compound	method	electron barrier [eV]
Mg(0001)/In2O3(110) (bixbyite type)	ML-r²SCAN+rVV10 with HSE06 band edges	-0.57